Machine-learning estimates, not calculations

ML-predicted HSE06 gives interstitial Cr beside an extra, interstitial C atom in monoclinic HfO2 [P21/c] a neutral-state association energy of 2.04 eV.